the interface between lanthanum(001) and zirconia(110) (polar orthorhombic hafnia structure) was studied in ML-r2SCAN+rVV10 (remark: this method failed a lab check), where its work of separation equals 1.86 J/m². magnesium telluride (10-10)/magnesium metagermanate (110) was studied in ML-r2SCAN+rVV10 with HSE06 band edges, where its valence offset (film less substrate) equals 2.93 eV. a (11-23)-oriented Pd3PtAl3Ge surface (R3) was studied in ML-r2SCAN meta-GGA, where its adsorption energy of O by r2SCAN equals -0.77 eV. Within ML-r2SCAN with HSE06 band edges, the ruthenium diboride–gallium arsenide (110) interface (remark: this method failed a lab check) is found to have an electron barrier of 0.52 eV. YZr3Si6Ge2 (Pmc2_1) was studied in ML-r2SCAN, quasi-harmonic to first order, where its mean linear thermal expansion at 300 K by r2SCAN equals 9.5 10⁻⁶/K. Zr3ZnFe2Pt3 (P-1) was studied in ML-r2SCAN meta-GGA, where its shear modulus equals 51 GPa. Within ML-r2SCAN with HSE06 band edges, Co on GaN(000-1) (remark: this method failed a lab check) is found to have an electron barrier of 1.12 eV. Within ML-r2SCAN+rVV10, the BaNb7O9(001)/scandium aluminate (110) interface (remark: this method failed a lab check) is found to have a work of separation of 1.46 J/m².